Neural-network predictions (not first-principles results).

1. β-Al₁.₂₅In₀.₂₅Ga₀.₅O₃/β-(Al₀.₂₅Ga₀.₇₅)₂O₃, strained to β-Al₁.₂₅Ga₀.₇₅O₃ (−201): an ML model of a dielectric-dependent hybrid + spin-orbit coupling (remark: this method failed a lab check) hole barrier from the first layer into the second -0.01 eV
2. BaTiO3/Sr0.5Pb0.5Hf0.5Ti0.5O3 on SrSn0.5Ti0.5O3(001): an ML model of a dielectric-dependent hybrid + spin-orbit coupling (remark: this method failed a lab check) hole barrier from the first layer into the second -0.70 eV
3. β-Ga2O3/β-Al1.5In0.5O3 on β-Ga2O3(−201): an ML model of a dielectric-dependent hybrid + spin-orbit coupling (remark: this method failed a lab check) hole barrier from the first layer into the second 0.04 eV
4. PbSnO3/BaTiO3 on SrZrO3(001): an ML model of a dielectric-dependent hybrid + spin-orbit coupling (remark: this method failed a lab check) hole barrier from the first layer into the second 0.17 eV